The numbers that follow are not calculations or measurements: all are machine-learned estimates of what the specified method would give. Some random noise has been added.

Result for a single indium atom replacing Si where Dy0.9Si0.1O1.55 meets SiGe(001) (remark: an idealized interface; a learned potential made the glass), ML-predicted DFT-r2SCAN level, segregation energy (dopant energy at the best interface site minus that inside the semiconductor): -0.34 eV.
The ML-predicted DFT-r2SCAN data give the interfacial segregation energy for a single nitrogen interstitial where La meets Si(111) (remark: an idealized interface) as -2.37 eV.
For the fluorine interstitial at the TaIr3/Si(110) interface (remark: an idealized interface), ML-predicted DFT-r2SCAN gives the segregation energy per atom (most stable interface position minus a position inside the semiconductor) as -1.98 eV.
Question: For one oxygen atom in an interstitial position at the interface of Si(001) with an overlayer of WGe2 (remark: an idealized interface), what is the energy of segregation (dopant at the optimal interface site minus dopant in the semiconductor) in ML-predicted DFT-r2SCAN? Answer: about -0.7 eV.
For a single tin atom replacing Ge located at the Ge(001)/Ca boundary (remark: an idealized interface), the ML-predicted DFT-r2SCAN solute segregation energy (energy with the dopant at its preferred interface site less that with it in the semiconductor) is about -0.1 eV.
Applied to interstitial vanadium at an interface site in the Sn/Ge(111) stack (remark: an idealized interface), ML-predicted DFT-r2SCAN gives the interfacial dopant segregation energy as about -2.5 eV.
The value we adopt for the ML-predicted DFT-r2SCAN interface segregation energy (lowest-energy interface site minus semiconductor bulk site) of antimony substituting for Si at an interface site in the VP4/SiGe(001) stack (remark: an idealized interface) is -0.6 eV.
Entry for the Ir2Si/Ge(111) heterointerface hosting sulfur occupying one Ge site (remark: an idealized interface): ML-predicted DFT-r2SCAN interfacial segregation energy = -1.90 eV.
ML-predicted DFT-r2SCAN | an interface between Au (fcc) and Si(110) containing a single ruthenium interstitial (remark: an idealized interface) | segregation energy (final minus initial energy as the dopant leaves the semiconductor interior for the best interface site) | -1.8 eV
The ML-predicted DFT-r2SCAN value of the best-site segregation energy for an interstitial zinc atom at the interface of V3Ge on Ge(110) (remark: an idealized interface) is -2.1 eV.
Q: What is the ML-predicted DFT-r2SCAN segregation energy (negative when the best interface site is more stable than a site inside the semiconductor) for substitutional phosphorus on the Si site where IrGe (MnP type) meets Si(111) (remark: an idealized interface)? A: -0.6 eV.
The ML-predicted DFT-r2SCAN value of the bulk-to-interface transfer energy (dopant energy at the best interface site minus that in the semiconductor) for interstitial gold at an interface site in the Sn/Si(111) stack (remark: an idealized interface) is about -3.1 eV.
